- Rb2Mg2RhSb3O12 (space group P-1, No. 2): ML-HSE predicted minimum vertical gap between the valence and conduction bands 3.29 eV
- AmTa5CoO16 (space group P1, No. 1): ML-r2SCAN+U predicted minimum vertical gap between the valence and conduction bands 1.04 eV
- Pa2Ba4O9 (space group C2/m, No. 12): ML-HSE predicted minimum vertical gap between the valence and conduction bands 4.85 eV
- Al6In3B5O18 (space group P-6m2): ML-HSE predicted minimum vertical gap between the valence and conduction bands 4.00 eV
- BeSnF4 (space group P21/m, No. 11): ML-r2SCAN+rVV10 predicted minimum vertical gap between the valence and conduction bands 4.94 eV
- K2NiPuO6 (space group P4/nmm): ML-r2SCAN+U predicted minimum vertical gap between the valence and conduction bands 0.45 eV
- KNa2VOS3 (space group Cm, No. 8): ML-r²SCAN predicted minimum vertical gap between the valence and conduction bands 2.14 eV
- Zn2TeRu2SeO12 (space group P42/mnm, No. 136): ML-r²SCAN predicted minimum vertical gap between the valence and conduction bands 0.57 eV
- Rb2Nb3Cl9 (space group C2/m): ML-HSE predicted minimum vertical gap between the valence and conduction bands 1.61 eV
- C4H9ZnCl2Tb3O11 (space group P-1, No. 2): ML-HSE (remark: 4f levels left out) predicted minimum vertical gap between the valence and conduction bands 6.28 eV
- NdYS3 (space group P21/m, No. 11): ML-r²SCAN (remark: 4f levels left out) predicted minimum vertical gap between the valence and conduction bands 1.10 eV
- PbMn6O11 (space group C2/m): ML-HSE predicted minimum vertical gap between the valence and conduction bands 1.34 eV
- Hf2SiO6 (space group P42/mcm, No. 132): ML-r²SCAN predicted minimum vertical gap between the valence and conduction bands 4.63 eV
- Fe2PoSe2 (space group Imm2): ML-HSE predicted minimum vertical gap between the valence and conduction bands 1.48 eV
- Ni2Mn2PO3F7 (space group P21/c): ML-r2SCAN+U predicted minimum vertical gap between the valence and conduction bands 3.39 eV
- KSi6O2N7 (space group C2/m): ML-r2SCAN+rVV10 predicted minimum vertical gap between the valence and conduction bands 4.76 eV